# Values estimated by a neural network for real and hypothetical materials (not simulated directly)

ML-DFT-r2SCAN run on zinc pyrovanadate [P21/c], (11-1) facet finished: DFT-r2SCAN adsorption energy of atomic chlorine = 1.0 eV